Estimated by a model fitted to DFT

According to surrogate r2SCAN+rVV10, a film of YbIn(100) [Pm-3m] on Ni3Si(100) [Pm-3m] has an interfacial work of separation of 3.3 J m⁻².
According to surrogate r2SCAN+rVV10, a film of V3Ge(100) [Pm-3n] on SrTl(110) [Pm-3m] has an interfacial work of separation of 1.9 J m⁻².
According to surrogate r2SCAN+rVV10, P3121 AlPO4(0001) on P3121 Se(10-10) has an interfacial work of separation of 0.5 J m⁻².
At the surrogate r2SCAN+rVV10 level, I4/m Ga2Te5(121) on F-43m ZnS(110) shows an interfacial work of separation of 0.5 J m⁻².
At the surrogate r2SCAN+rVV10 level, the YAlO3(100) (orthorhombic perovskite type)–Cr(110) interface (remark: this method failed a lab check: a work of adhesion's change between two substrates) shows an interfacial work of separation of 2.1 J m⁻².
According to surrogate r2SCAN+rVV10, a film of InSe(0001) [P-6m2] on InN(0001)B [P63mc] has an interfacial work of separation of 0.4 J m⁻².
At the surrogate r2SCAN+rVV10 level, a film of Cu3Al(021) [Pmmn] on AcH2(111) [Fm-3m] shows an interfacial work of separation of 1.7 J m⁻².
At the surrogate r2SCAN+rVV10 level, a film of PdCoO2(01-15) [R-3m] on SrCuAs(0001) [P63/mmc] (remark: this method failed a lab check: work of separation) shows an interfacial work of separation of 1.7 J m⁻².
According to surrogate r2SCAN+rVV10, a film of YbSi2(10-11) [P6/mmm] on Pt3Si(110) [C2/m] has an interfacial work of separation of 3.1 J m⁻².
According to surrogate r2SCAN+rVV10, a film of LaBO3(011) [Pnma] on LuPO4(110) [I41/amd] has an interfacial work of separation of 0.8 J m⁻².
According to surrogate r2SCAN+rVV10, a film of IrO2(110) [P42/mnm] on BaMoO3(100) [Pm-3m] has an interfacial work of separation of 2.7 J m⁻².
According to surrogate r2SCAN+rVV10, the Mo2B(101) (CuAl2 type)–Tl(0001) interface (remark: this method has passed no lab check, and failed one on pairs that react) has an interfacial work of separation of 2 J m⁻².
At the surrogate r2SCAN+rVV10 level, a film of PrHg(100) [Pm-3m] on LuMg(110) [Pm-3m] shows an interfacial work of separation of 2 J m⁻².
At the surrogate r2SCAN+rVV10 level, a film of NbB2(0001) [P6/mmm] on SrZn2P2(10-11) [P-3m1] (remark: this method failed a lab check: work of separation) shows an interfacial work of separation of 2.1 J m⁻².
At the surrogate r2SCAN+rVV10 level, a film of Ti2GaC(0001) [P63/mmc] on Nb2O5(100) [C2/c] (remark: this method failed a lab check: work of separation) shows an interfacial work of separation of 4.4 J m⁻².
At the surrogate r2SCAN+rVV10 level, a film of TiSi2(010) [Cmcm] on ScS(100) [Fm-3m] shows an interfacial work of separation of 2.8 J m⁻².